ML estimates for possibly hypothetical materials (not simulated directly)

compound  method  interface energy per unit area [J m⁻²]
LaS/β-Ga2O3(001) metal-semiconductor junction  ML-DFT (r2SCAN)  -1.8